These calculated values have been blurred a little, so none is exact

compound; space group; case; functional; remark; result
baddeleyite-type hafnium oxide; -; Mg–F complex (Mg(Hf)–F(O)); approximate HSE06; the host may rearrange around F_O–Mg_Hf(+1); (1−/1+) transition level above the valence band 0.93 eV
sapphire (alumina); -; vacancy–Si complex (Va(O)–Si(Al)); approximate HSE06; Si_Al–v_O can rearrange into a lower defect; (1+/2+) double donor level above the valence band 3.61 eV
4H-SiC; P63mc; interstitial F next to interstitial F; approximate HSE06; the host may rearrange around F_i–F_i(+2); pairing energy (positive = bound) for Fᵢ• + Fᵢ• -> (Fᵢ-Fᵢ)•• 1.77 eV